Estimated by a model fitted to DFT

Task: estimate the ML-predicted r2SCAN+rVV10 result for orthorhombic Bi2O2S (021) on a rhombohedral Ba2PCl (0001) substrate.
Answer: work of separation 0.33 J m-2

Q: What does ML-predicted r2SCAN+rVV10 give for cubic V3Sb (111) on a cubic Ge (111) substrate (remark: this method failed a lab check: work of separation)?
A: The work of separation is 3.42 J m-2.

Task: estimate the ML-predicted r2SCAN+rVV10 result for rock-salt TbTe (100) on an orthorhombic LaOS (201) substrate (remark: this method failed a lab check: work of separation).
Answer: work of separation 1.41 J m-2

Q: What does ML-predicted r2SCAN+rVV10 give for hexagonal Pt2B (0001) on a tetragonal Y2BiO2 (103) substrate?
A: The work of separation is 2.19 J m-2.

Task: estimate the ML-predicted r2SCAN+rVV10 result for L12 CuAu3 (111) on a rhombohedral AlF3 (10-11) substrate (remark: this method failed a lab check: work of separation).
Answer: work of separation 0.34 J m-2

Task: estimate the ML-predicted r2SCAN+rVV10 result for L21 Co2FeAl (110) on a cubic V3Ge (110) substrate.
Answer: work of separation 4.82 J m-2

Task: estimate the ML-predicted r2SCAN+rVV10 result for Cu3Au-type PaIr3 (110) on a fcc Pt (110) substrate.
Answer: work of separation 5.68 J m-2

Q: What does ML-predicted r2SCAN+rVV10 give for orthorhombic ScSi (010) on an orthorhombic SrH2 (100) substrate (remark: this method failed a lab check: work of separation)?
A: The work of separation is 1.49 J m-2.

Task: estimate the ML-predicted r2SCAN+rVV10 result for FeB-type ZrGe (001) on an orthorhombic Pt3Ge2 (101) substrate.
Answer: work of separation 2.24 J m-2

Q: What does ML-predicted r2SCAN+rVV10 give for orthorhombic Cu2SnTe3 (010) on a monoclinic Ta2Se3 (10-1) substrate?
A: The work of separation is 0.31 J m-2.

Task: estimate the ML-predicted r2SCAN+rVV10 result for hexagonal NbSi2 (10-10) on a tetragonal Sr4P2O (001) substrate (remark: this method failed a lab check: work of separation).
Answer: work of separation 1.76 J m-2

Q: What does ML-predicted r2SCAN+rVV10 give for rock-salt KF (100) on a paraelectric BaAl2O4 (0001) substrate?
A: The work of separation is 1.07 J m-2.

Q: What does ML-predicted r2SCAN+rVV10 give for fcc Au (110) on a rock-salt NdSb (100) substrate?
A: The work of separation is 1.73 J m-2.

Q: What does ML-predicted r2SCAN+rVV10 give for Al (001) deposited on VB (111) (remark: this method has passed no lab check, and failed one on pairs that react)?
A: The work of separation is 3.43 J m-2.

Task: estimate the ML-predicted r2SCAN+rVV10 result for tetragonal Pt3Ge (112) on a hexagonal Nb4AlC3 (0001) substrate.
Answer: work of separation 4.77 J m-2

Task: estimate the ML-predicted r2SCAN+rVV10 result for CrB-type NiB (110) on an AlB2-type YSi2 (10-11) substrate.
Answer: work of separation 3.05 J m-2

Task: estimate the ML-predicted r2SCAN+rVV10 result for tetragonal CoSn2 (101) on a cubic TaC (100) substrate.
Answer: work of separation 1.44 J m-2

Task: estimate the ML-predicted r2SCAN+rVV10 result for tetragonal BaCu2O2 (100) on a monoclinic AlGa3N4 (010) [wurtzite (11-20)] substrate.
Answer: work of separation 1.83 J m-2

Task: estimate the ML-predicted r2SCAN+rVV10 result for tetragonal TiH2 (112) on a TiO2 (110) (P42/mnm) substrate (remark: this method failed a lab check: work of separation).
Answer: work of separation 1.89 J m-2

Q: What does ML-predicted r2SCAN+rVV10 give for Fm-3m Ag(111) on Fm-3m BaO(100) (remark: this method failed a lab check: work of separation)?
A: The work of separation is 0.63 J m-2.

Task: estimate the ML-predicted r2SCAN+rVV10 result for bcc Mo (111) on a cubic Yb (100) substrate.
Answer: work of separation 2.68 J m-2

Q: What does ML-predicted r2SCAN+rVV10 give for hexagonal Ti5Si3 (10-10) on a tetragonal TiAlN2 (001) [rock salt (100)] substrate?
A: The work of separation is 3.4 J m-2.

Q: What does ML-predicted r2SCAN+rVV10 give for P4/mmm MnGa(001) on I-42d MgSiAs2(001) (remark: this method failed a lab check: work of separation)?
A: The work of separation is 2.46 J m-2.

Q: What does ML-predicted r2SCAN+rVV10 give for cubic NiAl (110) on a sulvanite-type Cu3TaTe4 (100) substrate (remark: this method failed a lab check: work of separation)?
A: The work of separation is 0.93 J m-2.